Surrogate-model predictions for known or invented materials (not simulated directly).

compound  symmetry  system  method  remark  defect formation energy of the 0 charge state for E<sub>F</sub> at the valence band edge [eV]
ZnAl<sub>2</sub>Se<sub>4</sub> (zinc aluminum selenide)  I-4  chlorine-for-selenium substitution (ClSe), under the most favorable growth conditions for the defect  ML-r2SCAN+rVV10 with HSE06 band edges  further charges may be stable  1.9
SrTi2O5  Pbam  Sr vacancy, in the growth that favours it most  ML-r2SCAN with HSE06 band edges  further charges may be stable  3.9
ZnGeAsP  I2<sub>1</sub>2<sub>1</sub>2<sub>1</sub>  arsenic-on-phosphorus antisite defect (AsP), under the most favorable growth conditions for the defect  ML-r2SCAN+rVV10 with HSE06 band edges  further charges may be stable  0.0
CdZnS<sub>2</sub> (cadmium zinc sulfide)  Pna2<sub>1</sub>  silver-for-cadmium substitution (AgCd), under the most favorable growth conditions for the defect  ML-r2SCAN with HSE06 band edges  further charges may be stable  1.0
CuZn<sub>2</sub>InAs<sub>4</sub> (copper zinc indium arsenide)  I-42m  magnesium-for-indium substitution (MgIn), under the most favorable growth conditions for the defect  ML-r2SCAN with HSE06 band edges  further charges may be stable  0.7
Ca<sub>3</sub>SbCl<sub>3</sub>  Pm-3m  tin-for-antimony substitution (SnSb), under the most favorable growth conditions for the defect  ML-r2SCAN+rVV10 with HSE06 band edges  further charges may be stable  0.9
GaAl<sub>7</sub>O<sub>12</sub> (gallium aluminum oxide)  R-3  magnesium-for-gallium substitution (MgGa), under the most favorable growth conditions for the defect  ML-r2SCAN with HSE06 band edges  further charges may be stable  2.2
Mg<sub>2</sub>SiS<sub>4</sub>  Pnma  nickel-for-magnesium substitution (NiMg), under the most favorable growth conditions for the defect  ML-r2SCAN with HSE06 band edges  further charges may be stable  0.1
RbTlO<sub>2</sub> (rubidium thallium oxide)  R-3m  silicon-for-oxygen substitution (SiO), under the most favorable growth conditions for the defect  ML-r2SCAN with HSE06 band edges  further charges may be stable  6.8
MgZn<sub>7</sub>O<sub>8</sub> (magnesium zinc oxide)  Cm  fluorine-for-oxygen substitution (FO), under the most favorable growth conditions for the defect  ML-r2SCAN with HSE06 band edges  further charges may be stable  1.0
FrHF<sub>2</sub>  I4/mcm  hydrogen interstitial (H<sub>i</sub>), under the most favorable growth conditions for the defect  ML-r2SCAN with HSE06 band edges  further charges may be stable  3.1
Ga<sub>2</sub>Si<sub>2</sub>O<sub>7</sub>  C2/c  missing gallium atom (VGa), under the most favorable growth conditions for the defect  ML-r2SCAN with HSE06 band edges  further charges may be stable  6.3
Ba<sub>4</sub>AgAuO<sub>6</sub> (barium silver gold oxide)  Cmcm  nitrogen-for-oxygen substitution (NO), under the most favorable growth conditions for the defect  ML-r2SCAN with HSE06 band edges  further charges may be stable  4.3
BP  F-43m  nitrogen-for-phosphorus substitution (NP), under the most favorable growth conditions for the defect  ML-r2SCAN with HSE06 band edges  further charges may be stable  3.3
Cs<sub>2</sub>Te (cesium telluride)  P4<sub>2</sub>/mnm  strontium-for-cesium substitution (SrCs), under the most favorable growth conditions for the defect  ML-r2SCAN with HSE06 band edges  further charges may be stable  1.1
NiCr<sub>2</sub>Se<sub>4</sub> (nickel chromium selenide)  C2/m  missing nickel atom (VNi), under the most favorable growth conditions for the defect  ML-r2SCAN+rVV10 with HSE06 band edges  further charges may be stable  0.9
CdSnP<sub>2</sub> (cadmium tin phosphide)  I-42d  antimony-for-tin substitution (SbSn), under the most favorable growth conditions for the defect  ML-r2SCAN+rVV10 with HSE06 band edges  further charges may be stable  1.3
TlPt<sub>2</sub>Se<sub>3</sub> (thallium platinum selenide)  P-3m1  bromine-for-selenium substitution (BrSe), under the most favorable growth conditions for the defect  ML-r2SCAN with HSE06 band edges  further charges may be stable  1.5
ZnBa<sub>2</sub>AsP  P2<sub>1</sub>/m  missing zinc atom (VZn), under the most favorable growth conditions for the defect  ML-r2SCAN+rVV10 with HSE06 band edges  further charges may be stable  1.1
Sr<sub>2</sub>ZnAs<sub>2</sub> (strontium zinc arsenide)  I4/mmm  lithium-for-strontium substitution (LiSr), under the most favorable growth conditions for the defect  ML-r2SCAN with HSE06 band edges  further charges may be stable  1.5
Mg2CdSe3  Cc  Li on Mg's site, in the growth that favours it most  ML-r2SCAN+rVV10 with HSE06 band edges  further charges may be stable  1.2
Pm<sub>12</sub>Ge<sub>2</sub>CO<sub>24</sub>  C2  missing germanium atom (VGe), under the most favorable growth conditions for the defect  ML-r2SCAN with HSE06 band edges  further charges may be stable  4.4
MgCdTe<sub>2</sub> (magnesium cadmium telluride)  Cm  vanadium-for-magnesium substitution, under the most favorable growth conditions for the defect  ML-r2SCAN+rVV10 with HSE06 band edges  further charges may be stable  1.2
Y2O3  P-3m1  La on Y's site, in the growth that favours it most  ML-r2SCAN with HSE06 band edges  further charges may be stable  1.7